Approximate values from a learned model for materials that may not exist (not calculations).

Calculations on monolayer α-In2Se3 (octahedral In down) on 1T-TaS2 with ML-r2SCAN+rVV10 with HSE06 band edges (remark: this method failed a lab check) yield an electron barrier of 0.0 eV.